compound	symmetry	case	functional	remark	result
sodium magnesium fluoride	R3c, No. 161	(10-17) slab	ML-r2SCAN+U	-	surface formation energy 0.86 J/m2
Sr6VZnCdO10	C2, No. 5	-	ML-r²SCAN	-	static dielectric constant ε0 19.6
RbLuCl3	P63/mmc, No. 194	-	ML-HSEsol	-	formation energy from the elements -2.22 eV atom⁻¹
Ca6Ga4CoPd3Pt4	P-4m2, No. 115	-	ML-r²SCAN	-	Drude plasma frequency 2.96 eV
Sm0.8Ta0.2O1.7/InAs stack	-	-	ML-r2SCAN with hybrid band edges	a learned potential made the glass; this method failed a lab check; 4f levels left out	conduction band discontinuity (Sm0.8Ta0.2O1.7 minus InAs) 3.19 eV
Co4GeAs3	Pm, No. 6	-	ML-r²SCAN	-	modulus of rigidity 93 GPa
Fe2AsP3	Pm	-	ML-r²SCAN	-	conduction-band effective mass 1.37 m0
Sc3GaGe3N8	Pbcn, No. 60	-	ML-r²SCAN	-	static dielectric constant ε0 17.5
Zn2Ti5O12	R-3, No. 148	(10-17) slab	ML-r2SCAN+D4	-	ionization energy 7.37 eV
Zr4In2Bi26C13N3	Cm, No. 8	-	ML-r2SCAN+rVV10	-	formation energy from the elements -0.18 eV atom⁻¹
Mg3VGa2Ag3	Cmme, No. 67	-	ML-r²SCAN	-	Drude plasma frequency 3.80 eV
Cr3H3HfCI6	P-3, No. 147	-	ML-r2SCAN+U+rVV10	-	predicted band-gap energy 0.61 eV
AgAu2Al2	P-1, No. 2	-	ML-r²SCAN	-	B0 117 GPa
K3Na2LiAsP17	R32, No. 155	Gd_Na center	an ML model of the study of a defect (r2SCAN, against HSE06's band edges)	further charges may be stable	E_f(defect) at EF = (EV + EC)/2 for the most favorable chemical potentials 1.89 eV
MoPdGe	P-62m, No. 189	(30-32) slab	ML-r²SCAN	-	surface formation energy 1.61 J/m2
Mg3MoN4	Pmn21, No. 31	Ta_Mg center	ML-HSE06	further charges may be stable	E(0/+1) - E_VBM 3.39 eV
Sr3Hf2Mg3S10	C2, No. 5	-	ML-r²SCAN	-	formation energy from the elements -1.96 eV atom⁻¹
trigonal SnSe2(0001)/orthorhombic LaYO3(100) interface	-	-	ML-r2SCAN+rVV10	this method failed a lab check	W_sep 0.41 J/m2
LaZn on top of BeTe(110)	-	-	ML-r2SCAN with HSE06 band edges	this method failed a lab check	electron injection barrier 1.14 eV
orthorhombic Ba2PdF6(100) with a tetragonal NbRu(110) overlayer	-	-	ML-r2SCAN+rVV10 with HSE06 band edges	this method failed a lab check	electron injection barrier 1.17 eV
junction between In0.125Al0.625Ga0.25As and ZnSe1−xTex (x = 0.1875) (substrate: GaSb(110))	-	-	ML-HSE06 + SOC	this method failed a lab check	conduction band offset of ZnSe0.8125Te0.1875 with respect to In0.125Al0.625Ga0.25As -0.06 eV
MgPt2	C2/m, No. 12	-	ML-r²SCAN	-	Drude plasma frequency 4.70 eV
ZrSn2Se6	P3m1, No. 156	-	ML-r2SCAN+rVV10	-	conduction-band effective mass 0.42 m0
tetragonal InGaSb2(001) [zincblende (100)] with a hexagonal C(0001) overlayer	-	-	ML-r2SCAN+rVV10 with HSE06 band edges	this method failed a lab check	electron injection barrier 0.30 eV